compound	symmetry	system	method	median lifetime (heat carriers) [ps]
WLa2O6	I41/acd	at a temperature of 300 K	ML-r2SCAN	7.4
Y13Tm3O24	C2	at a temperature of 300 K	ML-r2SCAN	33.8
CsGa3Se2O6F6	P63mc	at a temperature of 300 K	ML-r2SCAN	7.5
CaAsP2	P-1	at a temperature of 300 K	ML-r2SCAN	9.6
ZnCd3S4	P-43m	at 300 K	ML-r2SCAN+rVV10	69
CuCsPTe2Se	P21/c	at a temperature of 300 K	ML-r2SCAN+rVV10	5.7
Er3NiGaS7	P63	at 300 K	ML-r2SCAN	15.3
ThAg4Te4	I-42m	at a temperature of 300 K	ML-r2SCAN+rVV10	17.4